Throughout this document, values are a machine-learned model's estimates of what the named functional would produce, not calculations or measurements. Some random noise has been added.

We report the estimated HSE06 binding energy (positive if they attract) (between neutral defects) for S on O's site next to interstitial Fe in MgO (Fm-3m) as about 1.1 eV.
Checked the estimated HSE06 pairing energy (neutral pair from neutral constituents, positive = bound) for the Si–O complex (Si_O–O_i) in rhombohedral AlLaO3 (#167) and got 4.2 eV.
What does estimated HSE06 give for the binding energy (positive if they attract) (between neutral defects) of interstitial S complexed with Ta substituting for B in zinc-blende BN? about 4.4 eV.
The pairing energy (neutral defects, positive = bound) obtained with estimated HSE06 for the complex formed by Mo substituting for B and interstitial Sc (Mo_{B}–Sc_{i}) in zinc-blende boron monoarsenide is about 2.85 eV.
The estimated HSE06 pairing energy (energy released on pairing) for neutral pair from neutral constituents for the indium–molybdenum complex (In_N–Mo_N) in sinoite (Si2N2O) is 1.48 eV.
The binding energy (drop in energy from two distant neutral defects to one neutral pair) that estimated HSE06 assigns to a defect pair in ML MoSe₂ with an adsorbed Al atom next to an adsorbed C atom is 3.2 eV.
